cubic Ge₃LaNi [Im3̄m, #229] was studied in ML-DFT (r2SCAN), where its shear modulus equals 59 GPa.

Within ML-DFT (r2SCAN), Cu2ZnS3 [P63/mmc] is found to have a shear modulus of 19.8 GPa.